# Approximate values from a learned model

At the ML-r2SCAN with HSE06 band edges level, Cr on Cu's site in CuZnGaSe3 (space group Cm) (in the growth that favours it most) (remark: further charges may be stable) shows an E_form (EF at midgap) of 1.23 eV.
At the ML-r2SCAN meta-GGA level, the ScNi2/β-Ga2O3(001) contact shows an interface energy of -2.00 J/m2.
According to ML-r2SCAN+rVV10, a HfN(100) contact to 1L ZrS3 has an unrelaxed work of adhesion of 3.63 J/m2.
According to ML-r2SCAN+rVV10, bilayer MnAsSe3 (remark: this method failed a lab check) has a work of separation W_sep of 0.287 J/m2.